Surrogate-model predictions for known or invented materials (not calculations)

Task: estimate the ML-DFT-r2SCAN result for AgGaTeS in Cc.
Answer: max. piezo charge constant d (shear mode) 10.7 pC/N

Task: estimate the ML-DFT-r2SCAN result for barium protactinium oxide (BaPa2O6) in P321.
Answer: max. piezo charge constant d (shear mode) 7.7 pC/N